Q: What does ML-r2SCAN+rVV10 shifted to the HSE06 gap give for Ga4H15C4S6N9 (Cm, No. 8)?
A: The ideal solar cell efficiency η (thickness L = 0.5 μm, direct absorption) is 0.0 %.